Machine-learning estimates, not calculations

We ran surrogate r2SCAN+rVV10 on P6/mmm TaB2(10-11) on Fm-3m La(111) and found that its separation work is 2.99 J/m^2. We ran surrogate r2SCAN+rVV10 on Ag3Sn(100) on a Cu3Al(100) substrate and found that its separation work is 2.14 J/m^2. When Bi2Te3(0001) on a NdN(100) substrate is calculated with surrogate r2SCAN+rVV10, the separation work is 0.67 J/m^2. When δ-NbN(100) on a Cs2SnCl6(100) substrate is calculated with surrogate r2SCAN+rVV10 (remark: this method failed a lab check: work of separation), the separation work is 0.36 J/m^2.